Surrogate-model predictions for possibly hypothetical materials (not first-principles results).

Crystal	Symmetry	Theory	Static permittivity
YSb<sub>3</sub>Se<sub>6</sub>	P2<sub>1</sub>/m	ML-r2SCAN and r2SCAN+rVV10	34.2
ordered MgTe<sub>0.2</sub>Se<sub>0.8</sub>	P2<sub>1</sub>2<sub>1</sub>2<sub>1</sub>	ML-r2SCAN	7.1
GaMg<sub>2</sub>LiTe<sub>4</sub>	I-4	ML-r2SCAN and r2SCAN+rVV10	8.2
Dy<sub>6</sub>SO<sub>12</sub>	R-3	ML-r2SCAN	15.9
PdBe<sub>35</sub>O<sub>36</sub>	Cm	ML-r2SCAN+U and HSE06	7.2
Hf<sub>3</sub>SiNi<sub>4</sub>O<sub>12</sub>	P2<sub>1</sub>/c	ML-r2SCAN+U, with HSE06's ε∞	13.7
NaBr<sub>2</sub>Cl	Pnma	ML-r2SCAN and r2SCAN+rVV10	8.4
Y<sub>5</sub>Cs<sub>5</sub>Te<sub>4</sub>Se<sub>6</sub>O<sub>30</sub>	Cc	ML-r2SCAN	10.6
CrAgSe<sub>2</sub>	P6<sub>3</sub>/mmc	ML-r2SCAN	12.9
Hf<sub>2</sub>La<sub>2</sub>O<sub>5</sub>S<sub>2</sub>	I4/mmm	ML-HSE06	15.4
TiAg<sub>3</sub>TlTe<sub>4</sub>	P-43m	ML-HSEsol	9.1
ordered Hf<sub>0.9375</sub>Zr<sub>0.0625</sub>O<sub>2</sub>	P1	ML-r2SCAN and HSE06	18.5